# Approximate values from a learned model (not first-principles results)

## 1L-PdSe2/Rh (111)
ML-r2SCAN+rVV10 with HSE06 band edges results
remark: this method failed a lab check
Schottky barrier to the conduction band: 1.02 eV

## 1L-WS2/Mo (110)
ML-r2SCAN+rVV10 with HSE06 band edges results
remark: this method failed a lab check
Schottky barrier to the conduction band: 0.75 eV

## 1L-GeS/Ru (0001)
ML-r2SCAN+rVV10 with HSE06 band edges results
remark: this method failed a lab check
Schottky barrier to the conduction band: 0.87 eV

## 1L-GaSe/CuZn (110)
ML-r2SCAN+rVV10 with HSE06 band edges results
remark: this method failed a lab check
Schottky barrier to the conduction band: 0.97 eV